Approximate values from a learned model.

[ML-r2SCAN] LiInAs2O7 [No. 5]: electronic permittivity by r2SCAN = 3.17
[ML-HSE06] LiBTe2 [I-42d]: electronic permittivity = 6.94
[ML-r2SCAN+U and HSE06] LaNdCoCuO6 [No. 156]: electronic permittivity = 8.7
[ML-HSE06] PrInSe3 [No. 33]: electronic permittivity = 8.02
[ML-HSE06] BaSrMnTe3 [No. 63]: electronic permittivity = 5.92
[ML-r2SCAN+U] titanium pyrophosphate (TiP2O7) [No. 1]: electronic permittivity = 3.35
[ML-HSE06] NiGaF5 [No. 5]: electronic permittivity = 2.26
[ML-r2SCAN] lithium zinc arsenide (LiZnAs) [No. 129]: electronic permittivity = 10.2
[ML-r2SCAN and r2SCAN+rVV10] HgC4N2H4I2 [No. 12]: electronic permittivity = 3.86
[ML-HSE06] Pb6Al2RuO12 [No. 12]: electronic permittivity = 6.58
[ML-r2SCAN] RbPb2F5 [Immm]: electronic permittivity by r2SCAN = 2.93
[ML-HSE06] C14H16 [No. 2]: electronic permittivity = 2.80
[ML-r2SCAN] Mg16Cd4Se5O15 [No. 119]: electronic permittivity by r2SCAN = 4.05
[ML-HSE06] NaSmTe2 [R-3m]: electronic permittivity = 6.56
[ML-HSE06] SrMg5Sb4 [No. 164]: electronic permittivity = 9.8
[ML-r2SCAN] K2USnO6 [Fm-3m]: electronic permittivity = 4.25
[ML-HSE06] Sc2InGaS6 [Imm2]: electronic permittivity = 5.94
[ML-HSE06] ScBiSe3 [No. 160]: electronic permittivity = 10.3
[ML-r2SCAN and r2SCAN+rVV10] YNaTeS [No. 166]: electronic permittivity = 5.73
[ML-HSE06] BaAg2SiTe3O [No. 8]: electronic permittivity = 6.73
[ML-r2SCAN] MgTi2S5 [Cmcm]: electronic permittivity by r2SCAN = 10.8
[ML-HSE06] Y2ZnF8 [No. 12]: electronic permittivity = 2.24
[ML-r2SCAN and HSE06] BaAu2SnS4 [Pban]: electronic permittivity = 5.76
[ML-HSE06] PbGaO(BO3) [No. 2]: electronic permittivity = 3.72
[ML-r2SCAN and r2SCAN+rVV10] Tl2Hg2Bi3BrCl4 [No. 15]: electronic permittivity = 7.88
[ML-HSE06] Ac2Te2S [No. 36]: electronic permittivity = 6.67
[ML-HSE06] La3BeAlS7 [P63]: electronic permittivity = 5.85
[ML-r2SCAN] calcium pyroarsenate (Ca2As2O7) [No. 12]: electronic permittivity by r2SCAN = 2.92
[ML-HSE06] Na3VO3S [No. 161]: electronic permittivity = 2.96
[ML-r2SCAN] KCa3CuBi2S10 [P-42m]: electronic permittivity by r2SCAN = 6.91
[ML-r2SCAN] Y2OSe2 [P21/c]: electronic permittivity = 6.41
[ML-HSE06] Pr2Mn3Cu6I15N [No. 160]: electronic permittivity = 5.08